Machine-learning estimates, not calculations

crystal & functional & remark & result \\
\hline
Fddd TiGe2(001) on P4/mmm FePd(001) & ML-predicted r2SCAN+rVV10 & - & work per unit area to separate the interface into two free surfaces 3.91 J m⁻² \\
orthorhombic LaRh (010)/cubic ScN (100) & ML-predicted r2SCAN+rVV10 & this method failed a lab check: work of separation & work per unit area to separate the interface into two free surfaces 0.95 J m⁻² \\
tetragonal Bi$_{2}$O$_{2}$Te (101)/hexagonal AlN (10$\bar{1}$0) & ML-predicted r2SCAN+rVV10 & - & work per unit area to separate the interface into two free surfaces 1.2 J m⁻² \\
hexagonal Cr$_{2}$AlC (0001)/rhombohedral IrF$_{3}$ (10$\bar{1}$4) & ML-predicted r2SCAN+rVV10 & this method failed a lab check: work of separation & work per unit area to separate the interface into two free surfaces 4.21 J m⁻² \\
Pmmn Ag3Sn(100) on P63/mmc Ho(0001) & ML-predicted r2SCAN+rVV10 & - & work per unit area to separate the interface into two free surfaces 2.53 J m⁻² \\
hexagonal NiSb (10$\bar{1}$1)/α-MoB (001) & ML-predicted r2SCAN+rVV10 & - & work per unit area to separate the interface into two free surfaces 2.98 J m⁻² \\
WB (112) (α-MoB structure)–Al (111) interface & ML-predicted r2SCAN+rVV10 & this method has passed no lab check, and failed one on pairs that react & reversible work per unit area to separate the interface into two free surfaces 2.93 J m⁻² \\
Fm-3m Ir(110) on P-62m TaN(11-20) & ML-predicted r2SCAN+rVV10 & - & work per unit area to separate the interface into two free surfaces 3.14 J m⁻² \\
tetragonal PtS (101)/cubic RbAu (110) & ML-predicted r2SCAN+rVV10 & - & work per unit area to separate the interface into two free surfaces 1.02 J m⁻² \\
cubic CoGa (110)/cubic Sc$_{2}$O$_{3}$ (110) & ML-predicted r2SCAN+rVV10 & this method failed a lab check: work of separation & work per unit area to separate the interface into two free surfaces 0.98 J m⁻² \\
tetragonal WSi$_{2}$ (001)/trirutile ZnSb$_{2}$O$_{6}$ (100) & ML-predicted r2SCAN+rVV10 & this method failed a lab check: work of separation & work per unit area to separate the interface into two free surfaces 2.84 J m⁻² \\
hexagonal AuSn (10$\bar{1}$0)/tetragonal FePt (101) & ML-predicted r2SCAN+rVV10 & - & work per unit area to separate the interface into two free surfaces 2.21 J m⁻² \\
Ag(001) on Ti-ended Ti2SnC(0001) (211 MAX structure) & ML-predicted r2SCAN+rVV10 & this method has passed no lab check, and failed one on pairs that react & reversible work per unit area to separate the interface into two free surfaces 3.38 J m⁻² \\
Pnnm Pd2B(110) on I-42d CuAlSe2(101) & ML-predicted r2SCAN+rVV10 & this method failed a lab check: work of separation & work per unit area to separate the interface into two free surfaces 1.15 J m⁻² \\
rhombohedral Bi (01$\bar{1}$2)/cubic BaSnO$_{3}$ (100) & ML-predicted r2SCAN+rVV10 & this method failed a lab check: work of separation & work per unit area to separate the interface into two free surfaces 0.71 J m⁻² \\
orthorhombic ScSi (010)/orthorhombic BaCu$_{2}$Se$_{2}$ (001) & ML-predicted r2SCAN+rVV10 & this method failed a lab check: work of separation & work per unit area to separate the interface into two free surfaces 2.27 J m⁻² \\